crystal	space group	case	method	frequency below which heat is carried (90%) [cm-1]
tetragonal CuMoO₄	I4̄m2	at T = 300 K	ML-r2SCAN	270
La8YSi21O17	I-4	at 300 K	ML-r²SCAN+U	145
Sr2SnS4	I4/m	at 300 K	ML-r²SCAN+rVV10	150
TiPd2O6	P-31m	at 300 K	ML-r²SCAN+rVV10	250
rhombohedral V₂Mg₂SrTe₈	R3̄	at T = 300 K	ML-r2SCAN	89
orthorhombic cobalt metastannate	Pnma	at T = 300 K	ML-r²SCAN+U	213
orthorhombic NbYCa₄O₈	Cmmm	at T = 300 K	ML-r²SCAN+U	231
trigonal LaSrSiH	P3m1	at T = 300 K	ML-r2SCAN	116
monoclinic MgFrSbTe₃	P2₁/m	at T = 300 K	ML-r²SCAN+rVV10	87
trigonal Fe₃Zn₈V₄O₂₂	P3m1	at T = 300 K	ML-r²SCAN+U	170
trigonal CuAlSrGeH₂	P3m1	at T = 300 K	ML-r2SCAN	135
triclinic Mg₂RaAs₂S₂O₆	P1	at T = 300 K	ML-r2SCAN	165